These calculated values have been blurred a little, so none is exact.

Next is Si0.5Ge0.5 on (110) Si with Ga substitution for either Ge or Si at the interface (0.6×10¹⁴ per cm²) (remark: the alloy is an ordered stand-in), where approximate DFT-r2SCAN puts the ΔE_seg (Si0.5Ge0.5 bulk → interface) at about 0.03 eV.
The approximate DFT-r2SCAN dopant segregation energy (interface minus Si bulk) for Si0.5Ge0.5 on (001) Si with In substitution for either Ge or Si at the interface (1.69×10¹⁴ per cm²) (remark: the alloy is an ordered stand-in) is -0.30 eV.
In the case of Si incorporated on Al or Ga sites at the Al0.25Ga0.75As/GaAs(001) heterojunction interface (0.78×10¹⁴ per cm²), the ΔE_seg (GaAs bulk → interface) from approximate DFT-r2SCAN is 0.0 eV.
In the case of antimony substituted for arsenic at the interface of AlAs grown on GaAs(001) (1.56×10¹⁴ per cm²), the ΔE_seg (GaAs bulk → interface) from approximate DFT-r2SCAN is about 0.0 eV.
